Estimates, from a fitted model

Columns: ML-estimated lattice thermal conductivity [W/(m K)]; ML-estimated highest phonon frequency [cm-1]; ML-estimated θ_D [K]
Ba₅Mg₄Sb₇Yb₂ | 1.17 234 196
Ca₃Eu₃Ga₃P₄Sb₃ | 1.34 317 249
Ca₀.₉₈Fe₄Sb₁₂.₀₂N₀.₀₆ | 1.57 274 293
Mg(CdP)2 | 1.64 282 285
As₁₀Ca₁₁ | 2.40 269 307
Ta₀.₈₁Ni₀.₄Co₀.₆Sb (F4̄3m) | 2.61 289 287
As₆Ca₃Cd₂Fe₄ | 2.77 262 256
Ga3Pt | 1.52 241 279
Fe₂Na₄Se₅ | 1.38 280 197
BeP₂Sn | 27.9 592 441
GaGe₄Ni₃Pr₄ | 2.58 253 296
Ag₀.₉₂GaZn₀.₀₈Se₂ | 0.67 258 203
Ba₄Mg₉P₁₀Ti | 2.41 378 358
Yb₀.₉₁₁₈Y₀.₀₂₈₂Fe₄Sb₁₂.₀₇ | 1.21 260 288
PtSb₃ | 4.81 194 243
Ga₃GeO₇Sb | 3.01 889 395